## Ti3Mn2AuO10 [#1]
ML-DFT (r2SCAN) results
static permittivity: 27.8

## Mn4Se2SO [#187]
ML-HSEsol results
static permittivity: 17.8